Formula	Space group	Method	Formation energy [eV/atom]
SeS$_{2}$F$_{24}$	#12	ML-r2SCAN+rVV10	-1.67